ML estimates for known or invented materials

Calculations on amorphous (SnO2)0.969(B2O3)0.031 with ML-r2SCAN+rVV10 (remark: a learned potential made the glass) yield a Young modulus of 125 GPa.